formula & space group & functional & result \\
\hline
TaV$_3$C$_2$P$_2$ & P3m1, no. 156 & ML-DFT-r2SCAN & permittivity at 633 nm (ε2) 20.7 \\
Na6MgI8 & Fm-3m & ML-r²SCAN+rVV10 & highest longitudinal phonon frequency at gamma 217 cm-1 \\